Properties predicted by machine learning (not simulated directly).

| crystal | space group | case | method | remark | (+/0) donor level above the valence band [eV] |
|---|---|---|---|---|---|
| AgCd2GaS4 | I-42m | Sr on Ag's site | ML-DFT-HSE06 | further charges may be stable | 2.10 |